formula, space group, system, theory, remark, result
Pt, Fm-3m, dilute Au solute, ML-r²SCAN, -, heat of solution from its element 0.22 eV
"gallium-antimony-tellurium-selenium glass (7 at.% Ga, 9 at.% Sb, 75 at.% Te and 9 at.% Se)", -, -, ML-r²SCAN+D3, a learned potential made the glass, formation energy -0.01 eV/atom
KLiPuCl₆, P-31c, -, ML-r²SCAN+rVV10, -, hole mass 13.8 m_e
"indium-arsenic-antimony-tellurium glass (16 at.% In, 48 at.% As, 21 at.% Sb and 15 at.% Te)", -, -, ML-r²SCAN with HSE06's shift, a learned potential made the glass; this method failed a lab check, estimated Tauc gap 0.35 eV
TaNi2Ga on CdZnTe2(001), -, -, ML-r²SCAN with HSE06 band edges, this method failed a lab check, electron barrier 0.75 eV
RbGe₂NaO₅, Pnma, -, ML-r²SCAN, -, energy of formation -1.91 eV per atom
Fm-3m KI(100) on P-3m1 HfS2(0001), -, -, ML-r²SCAN+rVV10 with HSE06 band edges, -, valence offset (film less substrate) 0.78 eV
arsenic-selenium glass (11 at.% As and 89 at.% Se), -, -, ML-r²SCAN+rVV10, a learned potential made the glass, Young's modulus 12.0 GPa